Surrogate-model predictions for possibly hypothetical materials (not simulated directly).

BiGaO3(010)/ZnSiAs2(110) junction, lattice match 2
functional: ML-r2SCAN+rVV10
remark: this method failed a lab check
work of interfacial separation: 0.48 J/m2

P63mc MoN(10-10) on Fm-3m MgS(100)
functional: ML-r2SCAN+rVV10
remark: this method failed a lab check
work of interfacial separation: 1.22 J/m2

Hf(0001)/TbZn(111) junction
functional: ML-r2SCAN+rVV10
remark: this method failed a lab check
work of interfacial separation: 3.00 J/m2

PrNbO4(010)/Fe2O3(01-12) junction
functional: ML-r2SCAN+rVV10
remark: this method failed a lab check
work of interfacial separation: 1.81 J/m2

Fd-3m LiZn(100) on P42/mnm TaO2(101), fit 2
functional: ML-r2SCAN+rVV10
remark: this method failed a lab check
work of interfacial separation: 1.58 J/m2

Bi2Ru2O7(111)/CrB(010) junction
functional: ML-r2SCAN+rVV10
remark: this method failed a lab check
work of interfacial separation: 3.46 J/m2

P63/mmc CuAlO2(10-10) on Pm-3m BaNbO3(100)
functional: ML-r2SCAN+rVV10
remark: this method failed a lab check
work of interfacial separation: 1.26 J/m2

Hf5Ge3(10-10)/K2HgO2(001) junction
functional: ML-r2SCAN+rVV10
remark: this method failed a lab check
work of interfacial separation: 3.03 J/m2

Pnma Cr3C2(001) on P63/mcm Hf5N6(10-10)
functional: ML-r2SCAN+rVV10
remark: this method failed a lab check
work of interfacial separation: 3.81 J/m2

NiAs(10-10)/BaSnO3(100) junction
functional: ML-r2SCAN+rVV10
remark: this method failed a lab check
work of interfacial separation: 0.92 J/m2

P63/mmc MoTe2(0001) on Fm-3m Rh2As(111)
functional: ML-r2SCAN+rVV10
remark: this method failed a lab check
work of interfacial separation: 1.13 J/m2

Cc Cu2SiSe3(010) on Pnma Ni2Ge(101), fit 3
functional: ML-r2SCAN+rVV10
remark: this method failed a lab check
work of interfacial separation: 1.64 J/m2